A fitted model's guesses for possibly hypothetical materials (not simulated directly).

Formula  Symmetry  System  Method  Isotope-pure lattice thermal conductivity (LTC) [W/(m·K)]
CaCuMgF6  P-31c  at 300 K  ML-r2SCAN meta-GGA  4.2